A fitted model's guesses (not calculations).

ML-r²SCAN predicts that Ga4Pd5Mn (space group P4/mmm) has an interconnect figure of merit ρλ of 11 ×10⁻¹⁶ Ω m².
ML-r²SCAN predicts that Se3PdAu2Al3 (space group P-62m) has an interconnect figure of merit ρλ of 33 ×10⁻¹⁶ Ω m².
ML-r²SCAN predicts that Cu6Cs2P5 (space group I4/mmm) has an interconnect figure of merit ρλ of 21 ×10⁻¹⁶ Ω m².
ML-r²SCAN gives Ir5Al40Ca6Ba4 (space group Pm) an interconnect figure of merit ρλ of 32 ×10⁻¹⁶ Ω m².
ML-r²SCAN gives Ti3Te (space group Pnma) an interconnect figure of merit ρλ of 32 ×10⁻¹⁶ Ω m².
ML-r²SCAN gives ZnRh9Fe2 (space group P4/mmm) an interconnect figure of merit ρλ of 9 ×10⁻¹⁶ Ω m².
ML-r²SCAN predicts that MgCuTa (space group P-62m) has an interconnect figure of merit ρλ of 18 ×10⁻¹⁶ Ω m².
ML-r²SCAN gives AgGa4ULu (space group Cmcm) an interconnect figure of merit ρλ of 26 ×10⁻¹⁶ Ω m².
ML-r²SCAN gives Cu9Nb4Mn3Te16O6 (space group P-4m2) an interconnect figure of merit ρλ of 113 ×10⁻¹⁶ Ω m².
ML-r²SCAN gives CaLa6Al5 (space group Immm) an interconnect figure of merit ρλ of 35 ×10⁻¹⁶ Ω m².
ML-r²SCAN predicts that GaIn2Al3 (space group Cmmm) has an interconnect figure of merit ρλ of 7 ×10⁻¹⁶ Ω m².
ML-r²SCAN gives AgPd2Cr (space group P2/c) an interconnect figure of merit ρλ of 15 ×10⁻¹⁶ Ω m².
ML-r2SCAN+rVV10 gives SrLaSb2 (space group C222_1) an interconnect figure of merit ρλ of 47 ×10⁻¹⁶ Ω m².
ML-r2SCAN+rVV10 gives La6Sb2AsTe3 (space group C2/m) an interconnect figure of merit ρλ of 28 ×10⁻¹⁶ Ω m².
ML-r²SCAN gives Mn2Pd3Y (space group P6/mmm) an interconnect figure of merit ρλ of 19 ×10⁻¹⁶ Ω m².
ML-r²SCAN predicts that Au3CoSc4 (space group P4/mmm) has an interconnect figure of merit ρλ of 12 ×10⁻¹⁶ Ω m².